Properties predicted by machine learning for possibly hypothetical materials

We ran ML-r²SCAN on Rb2Li2SiO4(010) [P-1, no. 2] (from the bulk band edges) and found that its conduction band minimum below the vacuum level is -1.4 eV.

When CuTiI6(010) [P-1, no. 2] (from the bulk band edges) is calculated with ML-r2SCAN+U, the conduction band minimum below the vacuum level is 5.6 eV.

We ran ML-HSE06 on W7Te12S14(10-11) [P3, no. 143] (from the bulk band edges) and found that its conduction band minimum below the vacuum level is 4.2 eV.

We ran ML-HSE06 on CdAs2(110) [P21/c, no. 14] (from the bulk band edges) and found that its conduction band minimum below the vacuum level is 3.8 eV.

When RaZnS2(001) [Pnma, no. 62] (from the bulk band edges) is calculated with ML-r2SCAN+rVV10, the conduction band minimum below the vacuum level is 3.1 eV.

We ran ML-r2SCAN+rVV10 on Sc4Sb2S9(11-2) [C2/c, no. 15] (from the bulk band edges) and found that its conduction band minimum below the vacuum level is 4.2 eV.

When the (11-20) surface of Ni2BiSbO6 [R3] (from the bulk band edges) is calculated with ML-r2SCAN+U, the conduction band minimum below the vacuum level is 3.8 eV.

We ran ML-HSE06 on Cu2SrO3(230) [Pc, no. 7] (from the bulk band edges) and found that its conduction band minimum below the vacuum level is 2.7 eV.